1. amorphous Ge43Si8S49: ML-r2SCAN+D3 (remark: a learned potential made the glass) ΔE_form -0.2 eV/atom
2. Sr-ended SrSnO3(010) covered by Hf(0001): ML-r2SCAN+rVV10 (remark: this method failed a lab check) interfacial work of separation 1.9 J/m2
3. Ir(111) on CaO(001) (rock salt structure): ML-r2SCAN+rVV10 (remark: this method failed a lab check) interfacial work of separation 1.0 J/m2
4. Bi10As14O35 [P1], (01-1) surface: ML-r2SCAN VBM depth below vacuum 5.4 eV